Surrogate-model predictions

- orthorhombic hafnium oxide (Pca2_1), (Ca(Hf) + La(Hf)) complex: ML-predicted HSE06 binding energy of the complex (positive = bound) for n-type limit, EF = Ec -0.24 eV
- monoclinic zirconia (P2_1/c), Nb incorporated on the Zr sublattice neighboring interstitial vanadium: estimated HSE06 binding energy of the complex (positive = bound) for Nb(Zr)^- + vanadium(i)^- -> (Nb(Zr)–vanadium(i))^2- 0.37 eV
- 3C-silicon carbide, (Ag(C) + Mo(Si)) complex: surrogate HSE06 binding energy of the complex (positive = bound) for Ag(C)^0 + Mo(Si)^+ -> (Ag(C)–Mo(Si))^+ 2.07 eV
- wurtzite gallium nitride, (Ag(Ga) + B(Ga)) complex: estimated HSE06 binding energy of the complex (positive = bound) for n-type limit, EF = Ec 0.35 eV
- h-boron nitride (P6_3/mmc), (Ca(B) + I(N)) complex: ML-estimated HSE06 binding energy of the complex (positive = bound) for Ca(B)^+ + I(N)^2+ -> (Ca(B)–I(N))^3+ 1.22 eV
- rutile tin dioxide, Ba–vacancy pair moving on the Sn sublattice, charge state -6: ML-estimated r2SCAN migration barrier 2.7 eV
- beta-Ga2O3 (C2/m), Se on O's site next to a vacancy of O: ML-predicted HSE06 binding energy of the complex (positive = bound) for neutral defects 0.35 eV